Surrogate-model predictions for known or invented materials (not simulated directly)

When BaSr9CaSn4 (Pmmm, #47) is calculated with ML-DFT (r2SCAN), the 700–1350 nm absorption cross section per volume of a sphere in water in the small-particle limit is 5.39 μm²/μm³.

We ran ML-r2SCAN+rVV10 on MgYZn3 (Cmcm, #63) and found that its localized surface plasmon resonance quality factor −ε1/ε2 at 633 nm is 0.70.

We ran ML-r2SCAN + spin-orbit coupling on CaAs2O4 (Cm, #8) and found that its valence-band spin splitting is 0.12 meV.

We ran ML-r2SCAN+rVV10 on KPBr6 (C2/m, #12) and found that its splitting of the top two valence bands is 0.036 eV.

We ran ML-r2SCAN + spin-orbit coupling on CeAs2 (P2_1/c, #14) and found that its spin-splitting parameter α of the valence band is 0.0000 eV Å.

We ran ML-HSE06 + spin-orbit coupling on the junction between In0.125Ga0.875As0.125Sb0.875 and In0.6875Al0.3125As0.875Sb0.125 on InP(001) and found that its estimated band gap Eg of the first layer is 0.499 eV.

We ran ML-DFT (r2SCAN) on Y6RhAu (R-3, #148) (remark: probably metallic, and in good metals electrons carry most of the heat) and found that its amorphous limit of the lattice thermal conductivity is 0.445 W/m-K.

We ran ML-r2SCAN+rVV10 on hexagonal MoSe2(0001) grown on hexagonal MnSb(10-10) and found that its shortest interatomic distance across the interface is 3.38 Å.

When LaYPd2Ge4 (Amm2) is calculated with ML-DFT (r2SCAN), the lowest free-carrier plasma energy is 3.14 eV.

When BaMnRuSb2 (I-4m2, #119) is calculated with ML-DFT (r2SCAN), the log-log slope of magnetic moment versus volume is 0.48.

When HfZrZn2Bi4Se12 (Fddd, #70) is calculated with ML-DFT (r2SCAN), the c-axis electron effective mass is 0.70 m0.

When IrMgP4 (Cmcm, #63) is calculated with ML-DFT (r2SCAN), the density of states at the Fermi level is 0.251 per eV per atom.

We ran ML-r2SCAN+rVV10 on Na2CeBiS4 (P2/m, #10) and found that its DFT+SOC formation energy is -1.42 eV atom⁻¹.

We ran ML-DFT (r2SCAN) on Pb4IrSe2S (Imma, #74) and found that its ωp,max is 3.14 eV.

When AcCeO2I2 (P4mm) is calculated with ML-r2SCAN+rVV10, the energy separation to the next valence band of the same spin is 1.758 eV.

When AgInSi2O6 (C2/c, #15) (T = 300 K) is calculated with ML-DFT (r2SCAN), the median group speed of heat-conducting phonon modes is 2.51 km s⁻¹.

When Sr2MgZrS5 (Cmc21) is calculated with ML-DFT (r2SCAN), the splitting of the top two valence bands is 0.018 eV.

When LaMn6Ge2Sn4 (P6/mmm, #191) is calculated with ML-DFT (r2SCAN), the modulus of elasticity in tension is 114 GPa.

When RbTlZrBr6 (P-31c, #163) is calculated with ML-r2SCAN shifted to the HSE06 gap + spin-orbit coupling, the optical absorption coefficient for vertical transitions at a wavelength of 589 nm is 0.0 per μm.

We ran ML-DFT (r2SCAN) on CaPt7 (Fm-3m, #225) and found that its absorptive part of the interband relative permittivity at 0.5 eV is 134.

When Hg5(RaO3)3Cu (Cm, #8) is calculated with ML-DFT (r2SCAN), the hydrostatic charge coefficient dh (absolute value) is 1.04 pC/N.

We ran ML-r2SCAN+rVV10 on YGe2Se6 (C2/c, #15) and found that its N(EF) is 0.279 per eV per atom.

When Li3Zn6Cu9Sn6S16O8 (P2_12_12_1, #19) is calculated with ML-r2SCAN shifted to the HSE06 gap, the direct absorption onset at α = 10 μm⁻¹ is 2.58 eV.

We ran ML-DFT (r2SCAN) on Ti4CTe5 (C2/m, #12) and found that its phonon band centre is 187 cm⁻¹.